Machine-learning estimates, not calculations

According to surrogate HSE06, an As_O substitution paired with a missing Be atom in wurtzite BeO has a binding energy associated with As_O(+1) + v_Be(-1) → As_O–v_Be(0) of 4.66 eV.
At the ML-predicted HSE06 level, Ag on Zr's site next to Mg on Hf's site in Hf0.5Zr0.5O2 in hafnia's polar orthorhombic form, with Hf and Zr in alternate (001) planes (remark: shallow levels aren't counted) shows a E(-2/-3) − E_VBM of 1.58 eV.
At the ML-r2SCAN level, the Ta interstitial [+2] in CdTe (zinc-blende) shows a migration enthalpy of 1.29 eV.
At the ML-predicted HSE06 level, an As_Ga substitution paired with Ti on the Ga site in zinc-blende GaAs (space group F-43m) shows a complex binding energy with E_F at the conduction band's bottom of 0.21 eV.